About these data: all values are estimated by a machine-learned model of the named method and are neither calculated nor measured. Some random noise has been added.

For the defect binding energy (pair and separate parts all uncharged, positive means bound) for Ni on the Ca sublattice directly beside the Ca monovacancy in fluorite CaF2, the ML-estimated HSE06 value is 6.2 eV.
If ML-estimated r2SCAN is used for Al on the Si sublattice at the plane of contact between Ru (hcp) and Si(111) (remark: an idealized interface), the resulting segregation energy (final minus initial energy as the dopant leaves the semiconductor interior for the best interface site) is -1.0 eV.
In this work, the segregation energy per atom (most stable interface position minus a position inside the semiconductor) for an extra Mo atom between lattice sites at the buried interface of Sn (white tin)-covered SiGe(110) (remark: an idealized interface) at the ML-estimated r2SCAN level is -1.38 eV.
ML-estimated r2SCAN puts the segregation energy (energy change on moving the dopant from inside the semiconductor to its most stable interface site) for the Zr_i defect at the interface that Ge(111) forms with Ir2Si (remark: an idealized interface) at -3.58 eV.
Using ML-estimated r2SCAN+rVV10, we find that the separation energy per unit area (after relaxation, impurity kept on the side that minimizes the energy) for the Ir(001)/Al2O3(0001) (corundum structure) junction incorporating 1.0e15 S atoms per square centimetre (remark: this method failed a lab check: a work of adhesion's change between two substrates) is 0.7 J/m².
As for one Hf atom in an interstitial position located at the Ge(001)/Au (fcc) boundary (remark: an idealized interface), the dopant segregation energy with ML-estimated r2SCAN comes out at -3.5 eV.
Density functional theory with ML-estimated HSE06 puts the pair binding energy for the first-neighbour pair formed by one Br atom in place of a host Sb atom and interstitial H in zinc-blende GaSb (remark: all defects neutral) at 1.2 eV.
In the case of the Cl_S substitutional defect adjacent to Sb at a site normally held by S in ZnS, the pairing energy (isolated neutral defects minus neutral pair, positive if bound) from ML-estimated HSE06 is 2.84 eV.
For the Cu(001)/Si2N2O(010) (sinoite structure) junction incorporating S at 10.5 atoms per nm² (remark: this method failed its lab check), we find the ML-estimated r2SCAN+rVV10 film-substrate work of separation (including relaxation, with the impurity remaining on the surface where it is more stable) to be 0.7 J/m².
ML-estimated r2SCAN predicts the segregation energy (best interface site versus semiconductor bulk, negative values favour pile-up) for substitutional Bi on the Si site at an interface site in the amorphous Al0.6Ti0.4O1.7/Si(001) stack (remark: an idealized interface; a learned potential made the glass) to be -0.6 eV.
